Estimated by a model fitted to DFT

According to estimated r²SCAN+rVV10, Pm-3n Nb3Au(100) on Pmc21 AlInN2(110) [wurtzite (10-10)] (remark: this method failed a lab check: work of separation) has a work of separation of 3.31 J/m². According to estimated r²SCAN+rVV10, hexagonal TaB2(10-11) deposited on trigonal SrMg2Sb2(0001) (remark: this method failed a lab check: work of separation) has a work of separation of 1.28 J/m². According to estimated r²SCAN+rVV10, CoAl(110) on top of corundum-structured Ga2O3(0001) (remark: this method failed a lab check: a work of adhesion's change between two substrates) has a work of separation of 1.34 J/m². At the estimated r²SCAN+rVV10 level, I-4 ZnAl2Se4(100) on Fm-3m SrO(100) shows a work of separation of 0.26 J/m². According to estimated r²SCAN+rVV10, P-62m Pd2Ge(10-10) on P42/mnm IrO2(110) has a work of separation of 2.26 J/m². At the estimated r²SCAN+rVV10 level, orthorhombic Co2Si(101) deposited on hexagonal YbSi2(10-11) shows a work of separation of 3.43 J/m². At the estimated r²SCAN+rVV10 level, tetragonal IrO2(101) deposited on hexagonal ThIr5(0001) shows a work of separation of 4.13 J/m². At the estimated r²SCAN+rVV10 level, tetragonal Ba4Sb2O(001) deposited on tetragonal LaOCl(001) shows a work of separation of 0.26 J/m².